Q: What does ML-r²SCAN give for Ti₂MnFePt₂Au₂ [P4̄m2]?
A: The V/N is 15.4 Å³/atom.

Task: estimate the ML-r²SCAN result for BaRa(CN₂)Cl₂ [Cm].
Answer: V/N 25.2 Å³/atom

Q: What does ML-r²SCAN give for Mn₃Pd₁₂Ba [P4/mmm]?
A: The V/N is 16.2 Å³/atom.

Q: What does ML-r²SCAN give for Hf₄Fe₂NiP [Pm]?
A: The V/N is 16.3 Å³/atom.